Compound & Symmetry & Method & Result \\
\hline
rhombohedral SrC$_{2}$O$_{2}$N$_{2}$ & No. 167 & ML-r2SCAN shifted to the HSE06 gap & optical absorption edge at 1 μm⁻¹ (direct transitions only) 5.98 eV \\
monoclinic SnY$_{4}$Sb$_{2}$Se & No. 10 & ML-r2SCAN+rVV10 & intensity reflection coefficient at 633 nm 37.4 % \\
trigonal Bi$_{6}$Mo$_{2}$Nb$_{5}$Pd$_{2}$ & No. 156 & ML-r2SCAN+rVV10 & crystal binding energy relative to isolated atoms 4.65 eV atom⁻¹ \\
hexagonal In$_{2}$Mg$_{4}$YSr & No. 187 & ML-r2SCAN meta-GGA & Re(ε) at 633 nm -5.4 \\
hexagonal In$_{3}$FeSc$_{2}$ & No. 194 & ML-r2SCAN meta-GGA & imaginary part of the interband dielectric function at 2 eV 19.2 \\
rhombohedral Ni$_{14}$ScMg$_{3}$ & No. 166 & ML-r2SCAN meta-GGA & D$_{calc}$ 7.06 g/cc \\
tetragonal PdSn$_{3}$In$_{9}$La$_{4}$ & No. 123 & ML-r2SCAN meta-GGA & worst-axis ρ$_{0λ}$ 31.1 ×10⁻¹⁶ Ω m² \\
monoclinic Ge$_{2}$SeS$_{3}$ & No. 6 & ML-r2SCAN+rVV10 and r2SCAN & mean energy of the longitudinal polar phonons 38.9 meV \\